Estimated by a model fitted to DFT

crystal, method, remark, interfacial work of separation [J/m²]
F4̄3m LiAlGe (110) with a Pm3̄n V₃Si (110) overlayer, ML-r²SCAN+rVV10, this method failed a lab check: work of separation, 3.2
P6₃/mmc Ru (101̄0) with a P6₃/mmc V₂AlC (101̄0) overlayer, ML-r²SCAN+rVV10, -, 3.45
Fm3̄m Li₂S (110) with a Fm3̄m Ca (110) overlayer, ML-r²SCAN+rVV10, this method failed a lab check: work of separation, 0.83
I4/mcm Ni2B(211) on Fm-3m Ag(100), ML-r²SCAN+rVV10, -, 2.64
I4/mcm V₅Si₃ (101) with a P6₃/mmc Ta₂AlC (0001) overlayer, ML-r²SCAN+rVV10, -, 4.93
Pm3̄m Ca₃BiN (100) with an I4₁md NbAs (001) overlayer, ML-r²SCAN+rVV10, this method failed a lab check: work of separation, 2.12
C2/m CoGe (100) with a Pm3̄m CoAl (110) overlayer, ML-r²SCAN+rVV10, -, 3.01
P3̄m1 CaZn₂As₂ (0001) with a P4₂/nmc ZrO₂ (100) overlayer, ML-r²SCAN+rVV10, -, 1.19
Im3̄m Fe (100) with a P6₃/mmc Tc (101̄0) overlayer, ML-r²SCAN+rVV10, -, 4.77
Pm3̄m VIr₃ (111) with a P4₂/mnm IrO₂ (110) overlayer, ML-r²SCAN+rVV10, -, 2.93
Pbam PbZrO₃ (001) with a Pm3̄m UO₃ (100) overlayer, ML-r²SCAN+rVV10, -, 1.28
R3̄c AlF₃ (101̄4) with a P2₁3 PdGa (110) overlayer, ML-r²SCAN+rVV10, this method failed a lab check: work of separation, 0.37